Surrogate-model predictions

La hopping via vacancies in AlAs in F-43m (zinc-blende, on Al's site, paired with a vacancy of Al, charge -3) was studied in estimated r2SCAN, where its migration energy equals 2.39 eV.

Interstitial N with charge -3 in LaAlO3 (rhombohedral) was studied in estimated r2SCAN, where its activation energy for migration equals 1.62 eV.

Within ML-HSE06, Ta_B + V_B complex carrying total charge -2 in BAs (zinc-blende) is found to have a kinetic barrier to long-range diffusion of 3.55 eV.

As_i in charge state -1 in rhombohedral LiTaO3 was studied in estimated HSE06, where its rate-limiting migration barrier equals 0.75 eV.

Within ML-HSE06, the +2 state of Hf on Si moving with a neighbouring V_Si in 3C-SiC is found to have a migration enthalpy of 5.95 eV.

Within ML-predicted r2SCAN, Mg interstitial in the 0 charge state in ZrO2 in P21/c (monoclinic) is found to have a migration barrier of 2.22 eV.

Vacancy-assisted Ti on Cd sites (with V_Cd) carrying total charge 0 in CdTe (zinc-blende) was studied in ML-predicted HSE06, where its activation energy for migration equals 1.41 eV.

Within estimated r2SCAN, Ta atom at an interstitial site [+3] in β-Si3N4 is found to have a diffusion barrier of 0.96 eV.